1. film of CdTe (111)B on tetragonal MoO2 (101), lattice match 2: ML-r2SCAN+rVV10 (remark: this method failed a lab check) work of separation 0.93 J/m²
2. film of NdTe (100) on Ba3V2O8 (01-12): ML-r2SCAN+rVV10 (remark: this method failed a lab check) work of separation 0.65 J/m²
3. Fm-3m ScAs(100) on Pbcn FeAl3Si2(110), fit 3: ML-r2SCAN+rVV10 (remark: this method failed a lab check) work of separation 1.37 J/m²
4. film of HfGeO4 (001) on InGaO3 (11-20): ML-r2SCAN+rVV10 (remark: this method failed a lab check) work of separation 1.33 J/m²
5. P-3m1 CaI2(0001) on Fd-3m ZnRh2O4(100): ML-r2SCAN+rVV10 (remark: this method failed a lab check) work of separation 0.53 J/m²
6. film of FeSi (100) on RbO (001): ML-r2SCAN+rVV10 (remark: this method failed a lab check) work of separation 0.50 J/m²
7. film of hexagonal MoS2 (0001) on MgB9N (0001): ML-r2SCAN+rVV10 (remark: this method failed a lab check) work of separation 0.64 J/m²
8. P63mc PbI2(0001) [4H polytype] on P63/mmc RhTe(10-11): ML-r2SCAN+rVV10 (remark: this method failed a lab check) work of separation 0.32 J/m²
9. film of ε-GaSe (0001) on Ba2ZnN2 (001): ML-r2SCAN+rVV10 (remark: this method failed a lab check) work of separation 0.47 J/m²
10. film of PrMg (111) on Nb3Sn (111): ML-r2SCAN+rVV10 (remark: this method failed a lab check) work of separation 2.88 J/m²
11. film of TaAs2 (100) on RbF (100): ML-r2SCAN+rVV10 (remark: this method failed a lab check) work of separation 0.42 J/m²
12. film of trigonal La2O3 (0001) on SrIn2O4 (100), lattice match 2: ML-r2SCAN+rVV10 (remark: this method failed a lab check) work of separation 1.49 J/m²